Values estimated by a neural network for materials that may not exist (not first-principles results)

We ran ML-r2SCAN+rVV10 shifted to the HSE06 gap on tetragonal LiInSe$_{2}$ [I$\bar{4}$2d] and found that its refractive index at 589 nm (across c) is 2.53.
When tetragonal Eu$_{2}$PbMoO$_{8}$ [I$\bar{4}$] is calculated with ML-r2SCAN shifted to the HSE06 gap, the refractive index at 589 nm (across c) is 2.35.
We ran ML-r2SCAN shifted to the HSE06 gap on trigonal ordered Na$_{0.5}$Li$_{0.5}$CrTe$_{2}$ [P$\bar{3}$m1] and found that its refractive index at 589 nm (across c) is 3.89.
When trigonal Sc$_{2}$WO$_{6}$ [P$\bar{3}$1m] is calculated with ML-r2SCAN+U shifted to the HSE06 gap, the refractive index at 589 nm (across c) is 2.32.
We ran ML-r2SCAN+rVV10 shifted to the HSE06 gap on rhombohedral Pb$_{3}$(PO$_{4}$)Br$_{3}$ [R3m] and found that its refractive index at 589 nm (across c) is 2.14.
When trigonal NaLi$_{2}$RhH$_{6}$ [P$\bar{3}$m1] is calculated with ML-r2SCAN shifted to the HSE06 gap, the refractive index at 589 nm (across c) is 1.89.
We ran ML-r2SCAN shifted to the HSE06 gap on tetragonal Li$_{2}$ReF$_{6}$ [P4$_{2}$/mnm] and found that its refractive index at 589 nm (across c) is 1.56.
When tetragonal LiMoCl$_{6}$ [P4$_{2}$/m] is calculated with ML-r2SCAN+U+rVV10 shifted to the HSE06 gap, the refractive index at 589 nm (across c) is 2.70.
We ran ML-r2SCAN+rVV10 shifted to the HSE06 gap on tetragonal BiOCl [P4/nmm] and found that its refractive index at 589 nm (across c) is 2.48.
When rhombohedral Lu$_{3}$GaO$_{6}$ [R$\bar{3}$] is calculated with ML-r2SCAN shifted to the HSE06 gap, the refractive index at 589 nm (across c) is 1.96.
We ran ML-r2SCAN+rVV10 shifted to the HSE06 gap on rhombohedral Ag$_{2}$SnTe$_{2}$ [R$\bar{3}$m] and found that its refractive index at 589 nm (across c) is 5.14.
When Ca2PoI2 [P-3m1] is calculated with ML-r2SCAN+rVV10 shifted to the HSE06 gap, the refractive index at 589 nm (across c) is 2.34.
We ran ML-r2SCAN shifted to the HSE06 gap on VAsO4 [P3121] and found that its refractive index at 589 nm (across c) is 1.90.
We ran ML-r2SCAN+rVV10 shifted to the HSE06 gap on rhombohedral Pb$_{3}$(AsO$_{4}$)I$_{3}$ [R3m] and found that its refractive index at 589 nm (across c) is 2.37.
When rhombohedral CaLa$_{2}$TiO$_{6}$ [R$\bar{3}$] is calculated with ML-r2SCAN+U shifted to the HSE06 gap, the refractive index at 589 nm (across c) is 2.15.
When CaY2Ta2N6 [I4/mmm] is calculated with ML-r2SCAN shifted to the HSE06 gap, the refractive index at 589 nm (across c) is 3.25.